Machine-learning estimates, not calculations

compound, space group, case, functional, result
wurtzite GaN, -, O_i-Cd_Ga associate, ML-estimated HSE, pairing energy for neutral pair from neutral constituents (> 0 is attractive) 0.73 eV
monoclinic HfO2, P2_1/c, pair made of a vanadium interstitial defect and a W-on-Hf substitution, estimated HSE, pairing energy for W_Hf⁺ + vanadium_i⁺ → (W_Hf-vanadium_i)²⁺ (> 0 is attractive) 0.48 eV
monoclinic ZrO2, P21/c, Cl on O's site next to Te on O's site, surrogate HSE, pairing energy for Cl_O⁺ + Te_O²⁺ → (Cl_O-Te_O)³⁺ (> 0 is attractive) 0.43 eV
cubic GaP, -, Se_P-N_P associate, ML-estimated HSE, pairing energy for N_P⁰ + Se_P⁺ → (N_P-Se_P)⁺ (> 0 is attractive) 0.04 eV